Machine-learning estimates, not calculations

monoclinic HfO2 (P2_1/c, monoclinic), O–Fe complex (O_i–Fe_i)
functional: ML-predicted DFT-HSE06
remark: shallow levels aren't counted
transition level below conduction band (+1/0): 3.36 eV

alpha-Al2O3 (R-3c), Li on Al's site next to interstitial Ni
functional: ML-DFT-HSE06
remark: shallow levels aren't counted
transition level below conduction band (-1/-2): 2.65 eV

bixbyite In2O3 (Ia-3, cubic), Co–Si complex (Co_i–Si_O)
functional: ML-predicted DFT-HSE06
remark: shallow levels aren't counted
transition level below conduction band (+3/+2): 1.13 eV

wurtzite AlN, Co–N complex (Co_i–N_Al)
functional: ML-estimated DFT-HSE06
remark: shallow levels aren't counted
transition level below conduction band (0/-1): 2.42 eV

quartz (SiO2) (P3_221, trigonal), F–Sr complex (F_i–Sr_Si)
functional: surrogate DFT-HSE06
remark: shallow levels aren't counted
transition level below conduction band (-1/-2): 4.03 eV

wurtzite ZnO (P63mc), Ge on Zn's site next to Si on Zn's site
functional: ML-estimated DFT-HSE06
remark: shallow levels aren't counted
transition level below conduction band (+4/+2): 1.04 eV

tetragonal SrTiO3, F–As complex (FO–AsSr)
functional: surrogate DFT-HSE06
remark: shallow levels aren't counted
transition level below conduction band (0/-2): 0.07 eV

rutile (TiO2), Y–Be complex (YTi–BeTi)
functional: ML-estimated DFT-HSE06
remark: shallow levels aren't counted
transition level below conduction band (-1/-3): 2.4 eV